crystal, space group, method, maximum longitudinal piezoelectric coefficient e33* [C m⁻²]
Y3BaBiS7, P63, ML-r²SCAN, 0.6
NiFeMnO6, P312, ML-r²SCAN+U and HSE06, 0.2